Within an ML model of a dielectric-dependent hybrid with spin–orbit coupling, β-Al0.25In0.25Ga1.5O3/β-Al1.5In0.25Ga0.25O3 grown on β-Al0.25Ga1.75O3(010) (remark: this method failed a lab check) is found to have a valence band offset (β-Al0.25In0.25Ga1.5O3 relative to β-Al1.5In0.25Ga0.25O3) of 0.22 eV.
Within ML-r2SCAN meta-GGA, CaY2Sn4Ir2 (Pmma) is found to have an unscreened plasma frequency of 3.24 eV.
Within ML-HSE06 with spin–orbit coupling, Si0.0625Ge0.84375Sn0.09375/Ge0.8125Si0.1875 grown on Si0.5625Ge0.4375(001) (remark: this method failed a lab check) is found to have a valence band offset (Si0.0625Ge0.84375Sn0.09375 relative to Si0.1875Ge0.8125) of 0.34 eV.
Within ML-r2SCAN+rVV10, paraelectric BaAl2O4(0001) covered by bcc Nb(111) (remark: this method failed a lab check) is found to have an ideal work of separation of 2.21 J m⁻².